Rough figures, taken from calculations and perturbed at random

approximate HSE gives As on N's site next to Mg on Ga's site in wurtzite GaN in P63mc (remark: As_N–Mg_Ga can rearrange into a lower defect) a transition level above valence band (0/-1) of 1.29 eV. approximate HSE predicts that a nearest-neighbor Pt_Si–H_i pair in Si-I (remark: at or just beyond a band edge in HSE06) has a transition level above valence band (-1/-2) of 1.28 eV.